In place of calculations or measurements, all entries below give a machine-learned model's estimate of what the named method would yield. Some random noise has been added.

Applied to Tl(0001) in contact with Ti-terminated Ti2AlN(0001) across an interface containing fluorine at 1/3 monolayer coverage (remark: not checked against measurements), ML-estimated r2SCAN meta-GGA gives the relaxed work of adhesion as 1.5 J/m2.
In this work, the film-substrate work of separation (including relaxation, with the impurity remaining on the surface where it is more stable) for the TiAl(101)/baddeleyite-structured HfO2(111) interface after the addition of boron at 1/4 monolayer coverage (remark: this method failed a lab check: a work of adhesion's change between two substrates) at the ML-estimated r²SCAN+rVV10 level is 1.5 J/m2.
Property: dopant segregation energy (best interface site relative to the semiconductor interior, negative if the interface is preferred); system: an extra chromium atom between lattice sites where Ni2Si meets Ge(111) (remark: an idealized interface); ML-estimated r2SCAN meta-GGA value: -2.48 eV.
Modelling an interface holding silicon at a dose of 1.3e15 cm^-2 between Au(111) and Pt-terminated PtCoO2(0001) (remark: this method has passed no lab check, and failed one on pairs that react) with ML-estimated r²SCAN+rVV10, one finds that the interfacial work of separation (both surfaces relaxed, impurity retained by the one that binds it more strongly) is 2.38 J/m2.
The table lists the ML-estimated HSE06 hybrid DFT binding energy (positive if they attract) (between neutral defects) for interstitial Ni paired with a F-on-O substitution in monoclinic HfO₂ as -0.28 eV.
Question: For interstitial aluminum attached to a single P4V defect in diamond-cubic Ge, what is the neutral-interstitial binding energy in ML-estimated HSE06 hybrid DFT? Answer: 4.4 eV.
At the ML-estimated HSE06 hybrid DFT level, the binding energy Eb (energy released on pairing) for neutral pair from neutral constituents for the Nb_i–Zr_i complex in zinc-blende Si0.5Ge0.5 (an ordered alloy) is about 1.12 eV.
The value we adopt for the ML-estimated HSE06 hybrid DFT binding energy (positive if they attract) (between neutral defects) of a defect pair of Ag substituting for Ge and a Zn interstitial defect in zinc blende Si<sub>0.5</sub>Ge<sub>0.5</sub> (#216, long-range-ordered alloy) is 2.17 eV.
